B-terminated aluminium diboride-type ScB2(0001)–Ag(111) interface by ML-r2SCAN+rVV10 (remark: this method failed a lab check) → work of adhesion (at most twice the metal's surface energy) 2.44 J/m²
orthorhombic perovskite-type LaGaO3(120)–Pb(111) interface by ML-r2SCAN+rVV10 (remark: this method failed a lab check) → work of adhesion (at most twice the metal's surface energy) 0.52 J/m²
K-terminated cubic perovskite-type KMgF3(001)–CoAl(110) interface by ML-r2SCAN+rVV10 (remark: this method failed a lab check) → work of adhesion (at most twice the metal's surface energy) 0.291 J/m²
B-terminated CuAl2-type Mo2B(001)–Ru(0001) interface by ML-r2SCAN+rVV10 (remark: this method failed a lab check) → work of adhesion (at most twice the metal's surface energy) 5.2 J/m²
N-terminated ε-Fe2N-type Ta2N(11−21)–Pb(001) interface by ML-r2SCAN+rVV10 (remark: this method failed a lab check) → work of adhesion (at most twice the metal's surface energy) 0.91 J/m²
delafossite-type CuAlO2(01−12)–Pd(001) interface by ML-r2SCAN+rVV10 (remark: this method failed a lab check) → work of adhesion (at most twice the metal's surface energy) 1.47 J/m²
TaN-terminated ε-Fe2N-type Ta2N(11−21)–Y(0001) interface by ML-r2SCAN+rVV10 (remark: this method failed a lab check) → work of adhesion (at most twice the metal's surface energy) 2.37 J/m²
MnP-type NiGe(111)–Zn(0001) interface by ML-r2SCAN+rVV10 (remark: this method failed a lab check) → work of adhesion (at most twice the metal's surface energy) 1.15 J/m²
orthorhombic perovskite-type NaTaO3(001)–Ag(001) interface by ML-r2SCAN+rVV10 (remark: this method failed a lab check) → work of adhesion (at most twice the metal's surface energy) 0.61 J/m²
Co(0001) on ReB2(11−20) (rhenium diboride structure) by ML-r2SCAN+rVV10 (remark: this method failed a lab check) → work of adhesion (at most twice the metal's surface energy) 4.89 J/m²
rutile-type ZnF2(110)–Sn(100) interface by ML-r2SCAN+rVV10 (remark: this method failed a lab check) → work of adhesion (at most twice the metal's surface energy) 0.458 J/m²
lithium niobate-type LiTaO3(11−20)–Ag(001) interface by ML-r2SCAN+rVV10 (remark: this method failed a lab check) → work of adhesion (at most twice the metal's surface energy) 0.72 J/m²
Pt3Sn(111) on Si3N4(10−10) (β-silicon nitride structure) by ML-r2SCAN+rVV10 (remark: this method failed a lab check) → work of adhesion (at most twice the metal's surface energy) 2.45 J/m²
MnP-type NiGe(011)–Co(0001) interface by ML-r2SCAN+rVV10 (remark: this method failed a lab check) → work of adhesion (at most twice the metal's surface energy) 2.92 J/m²
Na(110) on Ga2O3(100) (β-gallia structure) by ML-r2SCAN+rVV10 (remark: this method failed a lab check) → work of adhesion (at most twice the metal's surface energy) 0.55 J/m²
thortveitite-type Y2Si2O7(111)–Cr(110) interface by ML-r2SCAN+rVV10 (remark: this method failed a lab check) → work of adhesion (at most twice the metal's surface energy) 1.58 J/m²